Estimates from a network trained on simulations (not calculations)

With an ML model of a learned potential, we obtain for Sr–Al–La–Si–O glass (16.9 at.% Sr, 13.1 at.% Al, 6.8 at.% La, 5.5 at.% Si and 57.7 at.% O) a density (d) of 4.12 g/cc.
Calculations on Al–La–Si–O glass (28.6 at.% Al, 6.3 at.% La, 4.3 at.% Si and 60.9 at.% O) with an ML model of a learned potential yield a density (d) of 3.55 g/cc.
Calculations on Al–Y–O–N glass (24.2 at.% Al, 18.2 at.% Y, 45.5 at.% O and 12.1 at.% N) with an ML model of a learned potential yield a density (d) of 4.05 g/cc.
Calculations on Si–Al–Ti–O–N glass (30.4 at.% Si, 5.3 at.% Al, 2.3 at.% Ti, 39 at.% O and 22.9 at.% N) with an ML model of a learned potential yield a density (d) of 2.68 g/cc.
Calculations on Si–La–O–N glass (24.9 at.% Si, 11.2 at.% La, 58.8 at.% O and 5.1 at.% N) with an ML model of a learned potential yield a density (d) of 3.71 g/cc.
Calculations on Si–Sc–Ta–O glass (18.4 at.% Si, 12.1 at.% Sc, 4.2 at.% Ta and 65.3 at.% O) with an ML model of a learned potential yield a density (d) of 3.39 g/cc.
Calculations on amorphous Sb25Ta5Se63S7 with an ML model of a learned potential yield a density (d) of 4.98 g/cc.
Calculations on amorphous S22Ga13Se65 with an ML model of a learned potential yield a density (d) of 3.81 g/cc.
With an ML model of a learned potential, we obtain for amorphous Ta41Al33As26 oxide a density (d) of 4.92 g/cc.
Calculations on GeSbS glass (atomic ratio Ge:Sb:S = 42:21:37) with an ML model of a learned potential yield a density (d) of 4.29 g/cc.
Calculations on GeSiSe glass (atomic ratio Ge:Si:Se = 10:15:75) with an ML model of a learned potential yield a density (d) of 3.51 g/cc.
Calculations on AsSbTe glass (atomic ratio As:Sb:Te = 8:17:75) with an ML model of a learned potential yield a density (d) of 5.96 g/cc.